A fitted model's guesses for possibly hypothetical materials (not first-principles results):

We ran ML-HSE on Ca on Au's site in CaAuP (P63/mmc) (remark: further charges may be stable) and found that its (+1/0) CTL below the CBM is 0.0 eV.
When Ge12 Ir3 La4 Os1 (#193) is calculated with ML-r²SCAN, the reflectance at 450 nm is 51 %.
We ran ML-r2SCAN+rVV10 with HSE06 band edges on F on Te's site in Ag2In2TeSe3 (C2) (in the growth that favours it most) (remark: further charges may be stable) and found that its defect formation energy at the valence band maximum (q = +1) is 0.8 eV.
When C2/m CuAl(001) on C2/m NbAs2(001), fit 2 is calculated with ML-r2SCAN+rVV10, the contact potential difference Φ(CuAl) − Φ(NbAs₂) is 0.4 eV.
When Bi2 Mg9 Te6 (#115) is calculated with ML-r2SCAN+rVV10, the predicted min. direct gap is 1.6 eV.
We ran ML-r²SCAN on Y2NiRhB (F-43m) and found that its hydrostatic bulk modulus is 116 GPa.
We ran ML-r2SCAN+U on Mo2 O6 Pb1 (#12) and found that its F_vib including zero-point energy at 1000 K is -242 meV per atom.
We ran ML-r²SCAN on Cd1 Cs4 F12 Mg3 (#166) (at 300 K) and found that its c-axis lattice thermal conductivity is 1.7 W m⁻¹ K⁻¹.
When Ca1 O9 Rh12 Sr2 (#115) is calculated with ML-r²SCAN, the density ρ is 8.3 g/cm3.
When Mg1 S3 Sb1 (#2) is calculated with ML-HSE, the index of refraction (n) is 2.6.
When CuScAsS5 (P-1) is calculated with ML-r2SCAN+rVV10, the longitudinal elastic wave velocity (vl) is 3.6 km s⁻¹.
When Ba1 Ge2 Sb6 Se14 (#2) is calculated with ML-r2SCAN+rVV10, the ratio of bulk to shear moduli (K/G) is 1.9.
When Al5 Ga1 Zn2 (#63) is calculated with ML-r²SCAN, the F_vib including zero-point energy at 200 K is 14 meV per atom.
When Co1 N1 Si1 Y1 (#129) is calculated with ML-r²SCAN, the C44 is 96 GPa.
We ran ML-r²SCAN on Ga1 Nb1 Y1 (#129) and found that its g(EF) is 0.40 per eV per atom.
We ran ML-r²SCAN on Co2 La1 Ti1 (#123) and found that its energy width ΔE of the hyperbolic window is 0.00 eV.